{"compound": "rhombohedral BiAsTeSeS", "space_group": "#160", "method": "ML-HSE06 hybrid DFT", "predicted E_gap [eV]": 0.9}
{"compound": "P2/c ScNbO4(010) on F-43m GaAs(100)", "method": "ML-r²SCAN+rVV10 with HSE06 band edges", "valence-band offset (film minus the substrate) [eV]": -4.1}
{"compound": "SrSn3S4", "space_group": "Pm", "system": "Li on Sr's site, in the growth that favours it most", "method": "ML-r²SCAN+rVV10 with HSE06 band edges", "remark": "further charges may be stable", "defect formation energy at mid-gap [eV]": 0.0}
{"compound": "YNi2RhFe2", "space_group": "Imma", "system": "(110) surface", "method": "ML-r2SCAN meta-GGA", "surface formation energy [J/m²]": 2.1}
{"compound": "cubic Ti5VN8", "space_group": "#216", "system": "(110) surface", "method": "ML-r2SCAN meta-GGA", "surface formation energy [J/m²]": 1.4}
{"compound": "amorphous Zn0.54Al0.46O0.504N0.484", "method": "ML-r²SCAN with HSE06's shift", "remark": "a learned potential made the glass; this method failed a lab check", "predicted Tauc optical gap [eV]": 2.7}
{"compound": "orthorhombic CaSn8", "space_group": "#63", "system": "(100) surface", "method": "ML-DFT (PBEsol)", "WF [eV]": 4.0}
{"compound": "amorphous SiO2/HfO2 interface modified by an oxide layer of 75 at.% Yb and 25 at.% Zr on a cation basis", "method": "ML-r2SCAN meta-GGA", "remark": "a learned potential made the glass; this method failed a lab check; the HfO2 is largely crystalline", "V_th shift [V]": -0.20}